Estimates, from a fitted model

For each compound: ML-estimated elastic constant C44 [gigapascals]; ML-estimated Young's modulus [gigapascals]; ML-estimated Debye characteristic temperature [K]
Ta0.1Sr0.9 | 9.2 15.8 133
GaNiRh | 84 183 332
Lu2Te3 | 26.0 58 184
Ho0.4Er0.6 | 27.0 66 184
Pb4Pd | 13.2 42.9 130
Ca0.31Sr0.69FeSbP2O7 (No. 88) | 28.8 83 395
Hg4Rb3F11 | 11.6 39.1 192
Mo3Sb5Te2 | 75 153 285
Ag2Nb4SnS12 | 24.7 66 261
Hf0.79Y0.21O1.909 | 81 243 466
Nb0.79Mo0.21 | 29.7 121 292
PdK2Br6 | 8.9 17.4 142
Ir3Fe | 220 427 372
BaLi2O2 | 43.0 103 414
FeN0.99Cl0.01 | 79 172 492
NiKBr3 | 5.6 23.0 159
CrFeCoB3Rh7 | 106 235 364
Mn0.96Cr0.04 | 105 188 426
Ni0.7Mn2.3Sn | 66 131 314
Ta2Hf | 37.4 117 189
Zr0.46S2O0.54 | 7.3 32.0 228
Tl3PS3 | 7.7 16.6 121
Ir2SmB2C (No. 139) | 48.9 209 342
Fe1.4Ti1.6O4 | 57 163 520
AuCa | 24.9 51 185
Ge11Pd2 | 32.8 107 310
Ga0.8Ni0.7Co5.62Gd0.88 | 65 158 344
Fe2.85Pt1.15 | 80 139 285
Cd2SbAsBr4 | 11.4 27.1 151
PtLa2 | 20.0 49.0 163
MnZrBr6 | 7.2 20.8 145
Ti2Ce2O7 | 69 194 479